Machine-learning estimates, not calculations

4H-SiC [P63mc], S substituting for Si with a single N atom replacing C as its nearest neighbour
functional: surrogate HSE06
remark: shallow levels aren't counted
0/-1 level below the conduction band minimum: 0.14 eV